Predictions of a model fitted to DFT

[ML-r²SCAN] intermetallic ScPtZn2(1 1 2) (space group No. 139): WF = 4.11 eV
[ML-r²SCAN+U] Bi2NiMnO6 (space group R3): formation enthalpy = -1.50 eV atom⁻¹
[ML-r²SCAN+rVV10] Ga2Sc2TeSe2S3 (space group No. 36): electron effective mass = 0.87 m_0
[ML-r²SCAN+rVV10] film of tetragonal Sn(100) on hexagonal Y5Ge3(10-10), lattice match 2 (remark: this method failed a lab check): interface separation energy = 2.19 J/m^2
[ML-r²SCAN+rVV10] Ir(111)/1L-SnO: energy per unit area to separate the interface into unrelaxed slabs = 2.23 J/m^2
[an ML model of a dielectric-dependent hybrid + spin-orbit coupling] La0.5Y0.5Al0.75Sc0.25O3/PbTi0.25Hf0.75O3 heterojunction, strained to La0.5Y0.5Sc0.5Lu0.5O3 (001) (remark: this method failed a lab check): Ev(first layer) - Ev(second layer) = -0.92 eV
[ML-r²SCAN] magnesium chromium oxide MgCrO4 (space group No. 2), temp. 300 K: lattice thermal conductivity κ_pure of isotopically pure material = 2.74 W/mK
[ML-r²SCAN] crystalline Ru3Ti/ZrO2 stack (remark: a learned potential made the glass): work per unit area to separate the interface without relaxation = 3.15 J/m^2